Estimates, from a fitted model

# ML-estimated Debye temperature [K]
LaSnHg: 207
RhAgS2: 227
HoRh2B2C (I4/mmm): 355
NiF1.98Cl0.02: 460
Sr2LaIrO6 (P2_1/c): 356
LuTlPb (F-43m): 139
H8C5IO3: 242
Sn0.9Ge0.1: 205